Task: estimate the ML-r²SCAN+rVV10 with HSE06 band edges result for tetragonal TeO₂(100) deposited on SiC(110) (F4̄3m).
Answer: ΔE_v (TeO₂ relative to SiC) -0.88 eV

Task: estimate the ML-r²SCAN+rVV10 with HSE06 band edges result for loellingite FeAs₂(101) deposited on trigonal Mg₃Nb₆O₁₁(011̄2).
Answer: ΔE_v (FeAs₂ relative to Mg₃Nb₆O₁₁) -0.09 eV

Task: estimate the ML-r²SCAN+rVV10 with HSE06 band edges result for tetragonal SnO₂(110) deposited on rhombohedral Ge₄As₂Te₇(0001).
Answer: ΔE_v (SnO₂ relative to Ge₄As₂Te₇) -3.32 eV

Task: estimate the ML-r²SCAN+rVV10 with HSE06 band edges result for orthorhombic LaGaO₃(100) deposited on tetragonal BaTe₃(101).
Answer: ΔE_v (LaGaO₃ relative to BaTe₃) -2.48 eV

Task: estimate the ML-r²SCAN+rVV10 with HSE06 band edges result for I41/amd TiO2(101) on Ia-3d Y3Al5O12(110).
Answer: ΔE_v (TiO₂ relative to Y₃Al₅O₁₂) -0.17 eV

Task: estimate the ML-r²SCAN+rVV10 with HSE06 band edges result for rhombohedral CuInO₂(112̄0) deposited on zinc-blende BN(100).
Answer: ΔE_v (CuInO₂ relative to BN) 0.01 eV

Q: What does ML-r²SCAN+rVV10 with HSE06 band edges give for rhombohedral Ga₂O₃(011̄2) deposited on rhombohedral BaGeF₆(101̄0)?
A: The ΔE_v (Ga₂O₃ relative to BaGeF₆) is 2.92 eV.

Task: estimate the ML-r²SCAN+rVV10 with HSE06 band edges result for orthorhombic Ba₂PdF₆(100) deposited on rhombohedral NaYS₂(101̄4).
Answer: ΔE_v (Ba₂PdF₆ relative to NaYS₂) -2.02 eV